| Formula | Method | Remark | Predicted Tauc band gap [eV] |
|---|---|---|---|
| a-HfTaOx (Hf:Ta = 74:26) | ML-r²SCAN with HSE06's shift | a learned potential made the glass; this method failed a lab check | 4.95 |
| amorphous Ti76Ba18Fe6 oxide | ML-r²SCAN with HSE06's shift | a learned potential made the glass; this method failed a lab check | 4.14 |
| amorphous Fe64Cu36 oxide | ML-r²SCAN with HSE06's shift | a learned potential made the glass; this method failed a lab check | 3.53 |
| a-SiLaAlOx (Si:La:Al = 52:41:7) | ML-r²SCAN with HSE06's shift | a learned potential made the glass; this method failed a lab check | 6.39 |